AuCa₆Si₂ in Immm was studied in ML-r2SCAN meta-GGA, where its ħω_p equals 1.8 eV. PdTi₄N₂ in Cmcm was studied in ML-r2SCAN meta-GGA, where its ħω_p equals 3.1 eV. PdSr₂Ge in Amm2 was studied in ML-r2SCAN meta-GGA, where its E_f equals -0.6 eV per atom. Within ML-r2SCAN meta-GGA, Mg₂₄PdS₄₉ in Cm is found to have a modulus of rigidity (G) of 29 GPa. Within ML-HSE06 with spin–orbit coupling, the Ge₀.₈₁₂₅Si₀.₁₈₇₅–Sn₀.₀₆₂₅Si₀.₉₃₇₅ heterointerface, pseudomorphic on Si₀.₅Ge₀.₅(001) (remark: this method failed a lab check) is found to have a conduction band lineup (Si₀.₉₃₇₅Sn₀.₀₆₂₅ measured from Si₀.₁₈₇₅Ge₀.₈₁₂₅) of -0.5 eV. amorphous Si64P22B14 oxide was studied in ML-r²SCAN+rVV10 (remark: a learned potential made the glass), where its density (d) equals 2.2 g cm⁻³. The (101̄2) surface plane of M-type barium hexagallate was studied in ML-r2SCAN meta-GGA, where its valence band maximum below the vacuum level equals 5.4 eV. Within ML-r²SCAN+rVV10, the indium(101)/1L-HfS₂ junction is found to have an ideal work of separation (unrelaxed) of 0.5 J/m^2. Cr₂Tl₂GeS₆ in C2/m was studied in ML-r2SCAN meta-GGA, where its E_f equals -0.7 eV per atom. CrV₃Ti₂Br₆O₃ in P4/mmm was studied in ML-r2SCAN meta-GGA, where its E_f equals -1.7 eV per atom. the zinc selenide–zinc selenide heterointerface, pseudomorphic on In₀.₆₈₇₅Ga₀.₃₁₂₅P(001) was studied in ML-HSE06 with spin–orbit coupling (remark: this method failed a lab check), where its valence band lineup (first layer measured from the second layer) equals 0.0 eV. Within ML-HSE06 hybrid DFT, NpRhLaO₆ in P3̄1c is found to have a predicted band gap of 2.7 eV. The (01-1) surface of Li2Be11Zn3P12 in P-1 was studied in an ML model of the study of adsorption in HSE06+D4 (starting from r²SCAN+rVV10's structures), where its HSE06-D4 Ead of O equals -0.6 eV. Within ML-r2SCAN meta-GGA, Pb2InNbO6 in R3 is found to have a predicted band gap of 3.2 eV. Within ML-r²SCAN+rVV10, a film of β-Ta₂N(112̄1̄) on rhombohedral sodium bifluoride (011̄2) (remark: this method failed a lab check) is found to have a work per unit area to separate the interface into two free surfaces of 0.8 J/m^2. A neutral As vacancy in SrBAsO5 in P3121 (As-rich) was studied in ML-r2SCAN meta-GGA, where its formation energy equals 8.1 eV. NiAl₁₈Co₈Mn₉ in C2/m was studied in ML-r2SCAN meta-GGA, where its predicted band gap equals 0.0 eV. The (110) surface of Sn3O2Se in Cmcm was studied in ML-r2SCAN meta-GGA, where its E_surf equals 0.2 J/m^2. Within ML-r2SCAN meta-GGA, amorphous Zn40Ge39W15Sn6 oxide (remark: a learned potential made the glass) is found to have a static dielectric constant ε0 of 10. Within ML-r2SCAN meta-GGA, GaAu₂Ag₃ in Pmm2 is found to have a K0 of 113 GPa. MnPbLi₂Cl₆ in C2/m was studied in ML-r²SCAN+rVV10, where its E_f equals -1.7 eV per atom. Within ML-HSE06 hybrid DFT, RhCo₃Te₄ in P2/m is found to have a predicted band gap of 0.0 eV. Within ML-r²SCAN+rVV10 with HSE06 band edges, the α-Ge₃N₄(101̄0)/wurtzite-derived Mg₂PN₃(100) heterojunction is found to have a valence band lineup (Ge₃N₄ measured from Mg₂PN₃) of -0.4 eV. Within ML-r2SCAN meta-GGA, Mn₂O₅As in C2/c is found to have a K0 of 118 GPa. I4/mcm CoSn2(101) on C2/c Nb2O5(001) was studied in ML-r²SCAN+rVV10 (remark: this method failed a lab check), where its work per unit area to separate the interface into two free surfaces equals 0.6 J/m^2. ZnAg₂SiTe₄ in I4̄ (temperature: 300) was studied in ML-r2SCAN meta-GGA, where its mean κ_lat at 300 K with no phonon–isotope scattering (r2SCAN phonon BTE) equals 1.2 W m⁻¹ K⁻¹. Substitutional Sb on the Ge site in Zn₂CsGeP₃ in Ama2 (defect formation energy minimized over growth conditions) was studied in ML-r²SCAN+rVV10 with HSE06 band edges (remark: further charges may be stable), where its formation energy with the Fermi level at midgap equals 1.1 eV. Zn₂AgSc₂ in P4/mbm was studied in ML-r2SCAN meta-GGA, where its ħω_p equals 3.9 eV. Within ML-r2SCAN meta-GGA, the Cr₃Ge–In₂AsP(001) interface is found to have an interfacial energy per unit area (γ_int) of 1.5 J/m^2. a film of cubic Sr₃SnO(110) on monoclinic lutetium niobate (110), lattice match 3 was studied in ML-r²SCAN+rVV10 (remark: this method failed a lab check), where its work per unit area to separate the interface into two free surfaces equals 1.3 J/m^2. A dilute Ni solute in Cu in Fm-3m was studied in ML-r2SCAN meta-GGA, where its enthalpy of solution from the pure element equals 0.1 eV. Al₅Y₄Ba in P4/mmm was studied in ML-PBEsol with spin–orbit coupling, where its intrinsic resistivity at 300 K equals 38 uOhm cm.